Rough figures, taken from calculations and perturbed at random

With approximate HSE06, we obtain for the Nb_Hf-Sr_Hf complex in monoclinic HfO2 a binding energy (attraction positive) for Nb_Hf(-1) + Sr_Hf(-2) → Nb_Hf–Sr_Hf(-3) of -0.35 eV.

Calculations on interstitial C and Sc occupying one Si site side by side in 4H-SiC (P63mc) with approximate HSE06 yield a transition level above valence band (+1/0) of 1.64 eV.

Calculations on the Be_Ga-F_O pair in monoclinic Ga2O3 with approximate HSE06 yield a fixed-charge binding energy (q = +1) of 0.45 eV.

Calculations on Te substituting for Si adjacent to a single Se atom replacing Si in diamond cubic Si with approximate HSE06 yield a binding energy (positive if they attract) (between neutral defects) of 1.23 eV.

Calculations on the Sn_Ga substitutional defect with the Ga vacancy as its nearest neighbour in zinc-blende GaAs with approximate HSE06 (remark: Sn_Ga–v_Ga can rearrange into a lower defect) yield a location of ε(0/-1) above the valence band edge of 0.86 eV.

Calculations on C on O's site next to a vacancy of O in α-Al2O3 with approximate HSE06 (remark: the host may rearrange around C_O–v_O(-2)) yield a binding energy (positive if they attract) (C_O(-2) + v_O(0) → C_O–v_O(-2)) of 0.11 eV.

Calculations on a single F atom replacing O with an interstitial H atom as its nearest neighbour in Hf0.5Zr0.5O2 in hafnia's polar orthorhombic form, with Hf and Zr in alternate (001) planes with approximate HSE06 yield a binding energy (positive if they attract) (F_O(-1) + H_i(-1) → F_O–H_i(-2)) of 0.24 eV.